Properties predicted by machine learning for real and hypothetical materials (not calculations).

When Sr3K3Sb2As in P63mc, No. 186 is calculated with ML-r2SCAN+rVV10, the CBM effective mass is 0.232 m₀.
We ran ML-r2SCAN meta-GGA on Ba2MgGa2O6 in R-3m, No. 166 (at 300 K) and found that its lattice contribution to thermal conductivity in the isotopically pure limit is 2.67 W/(m·K).
We ran ML-HSE06 with spin–orbit coupling on the interface of In0.875Ga0.125As0.125P0.875 with InP grown on InAs0.4375P0.5625(001) (remark: this method failed a lab check) and found that its ΔE_v (first layer relative to the second layer) is 0.10 eV.
When amorphous Si61Sc28Sr11 oxide is calculated with ML-r2SCAN meta-GGA (remark: a learned potential made the glass), the predicted band gap including tail states is 4.40 eV.
We ran ML-r2SCAN on a learned potential's paths on B diffusing interstitially in AlB2 in P6/mmm, No. 191 (path: the easiest) and found that its barrier height for migration is 0.56 eV.
We ran ML-r2SCAN with HSE06 band edges on BP(110) contacted by OsO2 (remark: this method failed a lab check) and found that its φ_Bn is 1.25 eV.
We ran ML-r2SCAN+rVV10 with HSE06 band edges on the tetragonal Li2CN2(101)/CaSb2S6(10-11) [P-31m] heterojunction and found that its ΔE_v (film relative to the substrate) is 0.76 eV.
We ran ML-r2SCAN meta-GGA on Ni2CoSc8 in C2/m, No. 12 and found that its bare plasma frequency ω_pl is 1.70 eV.
When a (10-11)-oriented surface of RaLi4As2 in R-3m, No. 166 is calculated with ML-r2SCAN meta-GGA, the surface energy γ is 0.51 J/m2.
When CoIn6Al3Be2 in P-6m2, No. 187 is calculated with ML-r2SCAN meta-GGA, the predicted energy band gap is 0.00 eV.
We ran ML-HSE06 with spin-orbit coupling where it matters, averaged at 300 K, over all directions on InZnAsSe in Pmn21, No. 31 (carriers: holes) and found that its average effective mass of holes with the HSE06 hybrid functional is 0.38 m₀.
When amorphous Al52Ni27P21 oxide is calculated with ML-r2SCAN with HSE06's shift (remark: a learned potential made the glass; this method failed a lab check), the predicted E_Tauc is 5.05 eV.
We ran ML-r2SCAN meta-GGA on Ba12Zn6Cs in Im-3 and found that its predicted energy band gap is 0.00 eV.
We ran ML-r2SCAN+rVV10 on amorphous Si44Al38Cu18 oxynitride with 48% N (remark: a learned potential made the glass) and found that its E is 163 GPa.
We ran ML-PBEsol with spin–orbit coupling on PdNiLa3 in C2/m, No. 12 and found that its room-temperature resistivity is 141 μΩ·cm.
When La and Pt on each other's sites in LaPt3 in Fm-3m (charge: 0) is calculated with ML-r2SCAN meta-GGA, the ΔE for site exchange of a nearby atom pair is 2.99 eV.